## Mg3PN [P4/mbm]
ML-DFT (r2SCAN) results
static dielectric constant: 31.1

## PbO (100)/BaSnO3 (100)
ML-r2SCAN+rVV10 with HSE06 band edges results
barrier height for holes going from PbO to BaSnO3: 0.79 eV

## amorphous In91Y9 oxide
ML-r2SCAN+rVV10 results
remark: a learned potential made the glass
Young modulus: 109 GPa

## CeNa9Si4S12 [C2]
ML-DFT (r2SCAN) results
hole effective mass m_h*: 40 m_0

## Gd2Sc3Ti6In6HgS22 [P-1]
ML-DFT (r2SCAN) results
conduction-band effective mass: 2.63 m_0

## Ti2ZnBaN4 [Ama2]
ML-r2SCAN+D4 results
estimated band-gap energy: 2.04 eV

## ZnTa [Cmcm]
ML-DFT (r2SCAN) results
modulus of elasticity in shear: 84 GPa

## Ag9Zn3Ti4Sr2 [Cm]
ML-DFT (r2SCAN) results
bare plasma frequency ω_pl: 2.18 eV

## Cs2LiSnRu2F12 [P-3], at 300 K
ML-DFT (r2SCAN) results
lattice thermal conductivity without isotope scattering: 0.88 W/m·K

## Ir2Mo [Pnma]
ML-DFT (r2SCAN) results
bulk resistivity at room temperature: 18.7 μΩ-cm

## Be3PdNb2 [P6_3/mmc]
ML-DFT (r2SCAN) results
modulus of elasticity in shear: 91 GPa

## CSe2 [Cmce], (012)-oriented surface
ML-r2SCAN+rVV10 results
surface energy γ: 0.13 J/m^2

## NiSi3P4 (102)/CuAu (101) junction
ML-r2SCAN+rVV10 results
remark: this method failed a lab check
work of separation (WoS): 1.85 J/m^2

## GaAs0.9375P0.0625/Al0.375Ga0.625As on Si0.875Sn0.125(110)
ML-HSE06+SOC results
remark: this method failed a lab check
barrier height for electrons going from GaAs0.9375P0.0625 to Al0.375Ga0.625As: 0.27 eV

## Na4Cr4GeO14 [Cm]
ML-r2SCAN+U results
estimated band-gap energy: 1.02 eV

## Tl2SiTe3 [P-1]
ML-DFT (r2SCAN) results
modulus of elasticity in shear: 5.9 GPa

## amorphous boron lanthanum oxynitride (B0.79La0.21O1.147N0.235)
ML-DFT (r2SCAN) results
remark: a learned potential made the glass
ε(0): 9.0

## Al2TeS2 [Cc], vacancy on the Al sublattice
ML-hybrid DFT (HSE06) results
remark: further charges may be stable
acceptor ionization energy (-/0): 1.06 eV

## Rh2Pt3Zn2Zr [C2/c]
ML-MS2 results
E_form: -0.66 eV atom⁻¹

## PaAuCsSe3 [Cmcm]
ML-r2SCAN+rVV10 results
estimated band-gap energy: 0.78 eV

## InAl4As5 [P21]
ML-r2SCAN+rVV10 results
modulus of elasticity in shear: 40.3 GPa

## Pd7Co7Mg16La [C2/c], (110)-oriented surface
ML-DFT (r2SCAN) results
electron work function: 3.52 eV

## In12Zr3Hf3Rb2Cs2 [P4/mmm]
ML-r2SCAN+rVV10 results
estimated band-gap energy: 0.00 eV

## Pt2Si (101)/SiGe (110) junction
ML-r2SCAN+rVV10 results
remark: this method failed a lab check
work of separation (WoS): 2.47 J/m^2

## Hf6Na2N7 [R-3m]
ML-DFT (r2SCAN) results
E_form: -1.65 eV atom⁻¹

## In0.4375Al0.5625As/In0.0625Al0.25Ga0.6875As on Ge0.875Sn0.125(110)
ML-HSE06+SOC results
remark: this method failed a lab check
barrier height for electrons going from In0.4375Al0.5625As to In0.0625Al0.25Ga0.6875As: -0.21 eV

## Bi2GeO5 (110)/CuBSe2 (110)
ML-r2SCAN+rVV10 with HSE06 band edges results
barrier height for holes going from Bi2GeO5 to CuBSe2: -2.18 eV

## TiO2F3 [C2]
ML-hybrid DFT (HSE06) results
estimated band-gap energy: 3.21 eV

## junction between Al0.375Ga0.625As and GaSb, strained to GaSb (001)
ML-HSE06+SOC results
remark: this method failed a lab check
barrier height for electrons going from Al0.375Ga0.625As to GaSb: 0.46 eV

## Pd3W on amorphous ZrO2 with 4.5 O/nm² between them
ML-DFT (r2SCAN) results
remark: a learned potential made the glass
work per unit area to separate the interface without relaxation: 2.66 J/m^2

## Ta4Ga3Fe2SiNi6 [R3]
ML-DFT (r2SCAN) results
bulk modulus K: 205 GPa

## junction between Zn0.8125Mg0.1875Se0.1875Te0.8125 and InAs0.4375P0.5625, strained to InAs (001)
ML-HSE06+SOC results
remark: this method failed a lab check
barrier height for electrons going from Zn0.8125Mg0.1875Se0.1875Te0.8125 to InAs0.4375P0.5625: -1.12 eV